Estimates, from a fitted model

# ML-estimated thermal conductivity [W/(m K)]; ML-estimated average volume per atom [Å^3]; ML-estimated Debye temperature [K]; ML-estimated heat of formation [eV/atom]; ML-estimated modulus of compression [GPa]
TiS0.2O1.8, 3.28 11.4 599 -3.08 170
TlSbZn, 5.8 26 147 -0.07 34
NiBiSeO, 2.88 17.1 208 -0.72 80
Eu0.75Mn0.25O, 2.47 15.4 352 -2.96 110
Ge7N, 6.8 19.9 325 0.05 72
FeAg0.5Li0.5O2, 4.15 11.1 419 -1.55 140
LiTlS, 1.03 22 160 -0.84 21
KAuO, 1.51 22 176 -0.93 33
NiGe2S5, 4.40 20 262 -0.49 32
Rb2Fe3S4 (Ibam), 2.06 24 225 -0.94 28
Ce2SN2, 5.7 17.6 362 -2.01 120
K2C2Se7, 1.06 27 154 -0.31 14
Sr4Tb6O13 (I-43m), 1.91 15.7 380 -3.59 120
ZnTe0.5S0.5, 5.2 24 269 -0.79 67
Fe1.88Co0.12SiO4, 2.88 10.8 516 -2.19 140
Ba0.0105Te0.55PbSe0.3395S0.1, 0.98 31 168 -0.43 45
InAs2P5N2F26, 1.03 15.0 209 -2.42 12
Cs2Mn3O4, 1.99 17.6 269 -1.88 54
Cu2IrO4, 6.0 11.0 324 -0.79 180
NiMo2S4, 3.20 15.7 375 -0.77 100
Nd0.5Gd1.5O3, 2.36 15.4 370 -3.77 140
GeS0.03Se0.97, 1.64 23 222 -0.28 36
LaCo0.77Fe0.23O3, 3.19 11.5 418 -2.63 150
Zr15PO24, 4.24 12.5 540 -3.46 180